- LuTa3O9 (P-1), Lu-site Co: ML-DD-RSH-CAM (remark: further charges may be stable) (+/0) thermodynamic transition level below the conduction band edge 4.40 eV
- orthorhombic CrB (010) on top of orthorhombic Cr3C (001): ML-r2SCAN+rVV10 ΔΦ (CrB relative to Cr3C) -0.12 eV
- Na2Mn2TlIn3F12 (P3): ML-r2SCAN+U phonon free energy Fph(600 K) -148 meV atom⁻¹
- MnV2Mo2 (Cmcm): ML-DFT-r2SCAN maximum plasma frequency 5.06 eV